Calculated results with some random noise added

approximate HSE06 gives a nearest-neighbor pair of a Sc_Al substitution and Mg in place of one Al atom in wurtzite AlN (space group P63mc) a binding energy (positive if they attract) (Fermi level at the conduction band's bottom) of 0.01 eV. approximate HSE06 gives the nearest-neighbour pair of F on the O sublattice and the V_Ti defect in anatase (TiO2) a pair binding energy (F_O(+1) + v_Ti(-4) → F_O–v_Ti(-3)) of 0.59 eV. approximate HSE06 gives the nearest-neighbour configuration of N on the C sublattice and the Si-on-C substitution in C (space group Fd-3m) a binding energy in the neutral charge state of 1.41 eV. approximate HSE06 gives the 1NN complex of a single C atom replacing Si with the O_C substitutional defect in 4H-SiC (space group P63mc) a fixed-charge binding energy for C_Si(0) + O_C(+1) → C_Si–O_C(+1) of 2.39 eV. approximate HSE06 gives a complex of the Si_Ga substitutional defect and a single Cd atom replacing Ga at nearest-neighbour separation in zinc-blende GaP a binding energy, neutral complex from neutral partners of 3.01 eV. approximate HSE06 gives O on As's site next to Te on As's site in zinc-blende AlAs a binding energy of the +2 complex of -0.38 eV. approximate HSE06 predicts that Se on the S sublattice adjacent to Re at a site normally held by Mo in bulk 2H-MoS2 (remark: the donor level of Re_Mo is probably too deep) has a binding energy, neutral complex from neutral partners of -0.13 eV. approximate HSE06 gives a complex of F on the O site and a Nb_Ti substitution in tetragonal SrTiO3 (remark: sensitive to the host's soft mode; the perfect host can distort, which the reference lacks) a binding energy of the neutral pair of -0.07 eV. approximate HSE06 gives a nearest-neighbor pair of a Zn vacancy and N replacing an O atom in wurtzite ZnO (remark: N_O–v_Zn(+3) can rearrange into a lower defect; N_O–v_Zn can rearrange into a lower defect; the host may rearrange around N_O(+3)) a fixed-charge binding energy (q = +3) of 5.48 eV. approximate HSE06 gives the 1NN complex of an interstitial H atom with La at a site normally held by Zr in monoclinic ZrO2 a pair binding energy (La_Zr(0) + H_i(+1) → La_Zr–H_i(+1)) of 0.27 eV. approximate HSE06 gives Ta occupying one Hf site with N substituting for O as its nearest neighbour in HfO2 (space group Pca21) a binding energy with pair and constituents neutral of 3.09 eV. approximate HSE06 predicts that the Ge_Y-Hf_Y complex in cubic Y2O3 (remark: some electrons of Ge_Y(-2) may be the host's own) has a fixed-charge binding energy (q = -1) of 0.85 eV. approximate HSE06 gives Si at a site normally held by Ga directly beside substitutional Hf on the In site in InGaZnO4 (space group P2/m) (an ordered alloy) a binding energy in the neutral charge state of -0.39 eV. approximate HSE06 predicts that substitutional B on the Ga sublattice next to a Li_Ga substitution in alpha-GaN has a binding energy for B_Ga(0) + Li_Ga(-1) → B_Ga–Li_Ga(-1) of 0.1 eV. approximate HSE06 gives Mg at a site normally held by Al adjacent to the V_Al defect in theta-Al2O3 (remark: Mg_Al–v_Al(+2) can rearrange into a lower defect; the host may rearrange around Mg_Al–v_Al(+2); Mg_Al–v_Al can rearrange into a lower defect; v_Al(+2) can rearrange into a lower defect; the host may rearrange around v_Al(+2)) a binding energy (positive if they attract) (Fermi level at the valence band's top) of 0.77 eV. approximate HSE06 gives substitutional C on the Si site next to C occupying one Si site in beta-Si3N4 (remark: C_Si–C_Si(-4) may not be converged; C_Si(-4) can rearrange into a lower defect; some electrons of C_Si(-4) may be the host's own; C_Si(-4) may not be converged) a pair binding energy for a Fermi level at the conduction band's bottom of 0.04 eV. approximate HSE06 predicts that the In_Si-O_i complex in silicon has a binding energy at E_F = the conduction band's bottom of -0.26 eV. approximate HSE06 predicts that Cl on O's site next to interstitial H in cuprite (Cu2O) has a binding energy (positive if they attract) (between neutral defects) of 1.82 eV. approximate HSE06 gives Y substituting for La beside a Hf atom occupying a La site in A-La2O3 a fixed-charge binding energy (q = -1) of -0.32 eV. approximate HSE06 predicts that substitutional As on the Si sublattice next to interstitial O in α-quartz SiO2 (remark: the host may rearrange around As_Si–O_i(-3); As_Si–O_i(-3) may not be converged) has a binding energy evaluated at the conduction band's bottom of -1.06 eV. approximate HSE06 predicts that a complex of N in place of one O atom and substitutional Y on the Zr sublattice in HfZrO4 (space group Pc) (an ordered alloy) has a binding energy of the complex formed via N_O(+4) + Y_Zr(-1) → N_O–Y_Zr(+3) of 0.86 eV. approximate HSE06 gives Al on Zn's site next to Al on Zn's site in zinc-blende ZnS a binding energy with pair and constituents neutral of 0.61 eV. approximate HSE06 gives P at a site normally held by Si with F substituting for O as its nearest neighbour in hafnon, HfSiO4 a neutral complex dissociation energy of 4.53 eV. approximate HSE06 gives Nb on the Sn sublattice as a nearest neighbour of one In atom in place of a host Sn atom in rutile SnO2 (space group P42/mnm) a binding energy for all-neutral constituents of 3.18 eV.